formula; symmetry; system; functional; remark; result
(331) cubic ZnIr2Pd surface; Fm-3m; -; ML-DFT-r2SCAN; -; work function 4.94 eV
Pnma LaBO3(011) on a F-43m InP(110) substrate, fit 3; -; -; ML-r2SCAN+rVV10 with HSE06 band edges; -; valence offset (film less substrate) -2.22 eV
amorphous Hf77Ta14Si9 oxynitride with 50% N; -; -; ML-DFT-r2SCAN; a learned potential made the glass; static dielectric constant 23.5
In0.3125Al0.6875P/In0.625Al0.125Ga0.25As on InAs0.5625P0.4375(110); -; -; ML-HSE06 + spin-orbit coupling; this method failed a lab check; electron barrier from the first layer into the second -0.44 eV
(010) orthorhombic FeTi6N4 surface; Cmcm; -; ML-DFT-r2SCAN; -; work function 3.59 eV
monoclinic La3Co4In2; C2/m; -; ML-DFT-r2SCAN; -; shear modulus 22.9 GPa
R-3c Ga2O3(10-11) on an I41/amd YVO4(100) substrate; -; -; ML-r2SCAN+rVV10 with HSE06 band edges; -; valence offset (film less substrate) 0.01 eV
LaPt2Si2; I4/mmm; (102) surface; ML-DFT-r2SCAN; -; work function 3.59 eV
hexagonal SnFe3; P-6m2; V_Fe^{0} defect, Fe-rich conditions; ML-DFT-r2SCAN; -; formation energy 0.54 eV
amorphous Ge22Sb9S44Se25; -; -; an ML model of a learned potential; -; density 3.31 g/cm³
tetragonal CaAl2Te4; P4/nbm; F_Te defect; ML-r2SCAN+rVV10 with HSE06 band edges; further charges may be stable; transition level above valence band (0/-1) 1.76 eV
In0.1875Ga0.8125As0.6875P0.3125/AlxGa1−xAs (x = 0.375) interface, coherently strained to (001)-oriented GaAs; -; -; ML-HSE06 + spin-orbit coupling; this method failed a lab check; electron barrier from the first layer into the second 0.32 eV
tetragonal Sc2Ni2Ga; P4mm; -; ML-DFT-r2SCAN; -; bulk modulus 110 GPa
GeMoO4; Pnna; (101) surface; ML-DFT-r2SCAN; -; ionization potential 6.12 eV
cubic tellurium; Fm-3m; dilute Sr impurity; ML-DFT-r2SCAN; -; heat of solution from its element -2.78 eV
V2RuPdSb2; I-42d; -; ML-DFT-r2SCAN; -; electronic permittivity 25.5
CaS2O7; P21/c; -; ML-DFT-r2SCAN; -; bulk modulus 22.9 GPa
Sc3AsS3; I4132; (411) surface; ML-DFT-r2SCAN; -; surface energy 0.72 J/m2
Si0.78B0.17Ge0.05O1.915 glass; -; -; ML-r2SCAN with HSE06's shift; "a learned potential made the glass; this method failed a lab check"; predicted Tauc gap 7.09 eV
tetragonal MgMn2ZnSn2; P4mm; -; ML-DFT-r2SCAN; -; formation energy -0.08 eV/atom
triclinic Er3Cd2BiS7O; P-1; -; ML-DFT-r2SCAN; -; hole mass 1.12 m_e
orthorhombic Na3TeEu2BiSb2; Amm2; -; ML-DFT-HSE06; -; predicted band gap 0.52 eV
amorphous Si72Sc15Ti7Ta6 oxynitride with 35% N; -; -; ML-DFT-r2SCAN; a learned potential made the glass; predicted gap with tail states 2.34 eV
(110) cubic La7ZrSc7Zn9Ni17 surface; Fm-3m; -; ML-DFT-r2SCAN; -; work function 3.20 eV